Estimates from a network trained on simulations for known or invented materials:

With ML-HSE06 + SOC, we obtain for Si0.90625Sn0.09375/Si0.34375Ge0.65625 on GaAs(001) (remark: this method failed a lab check) a barrier height for holes going from Si0.90625Sn0.09375 to Si0.34375Ge0.65625 of -0.2 eV. With ML-HSE06 + SOC, we obtain for the MgS/Si interface, strained to Si (110) (remark: this method failed a lab check) a barrier height for holes going from MgS to Si of -2.2 eV.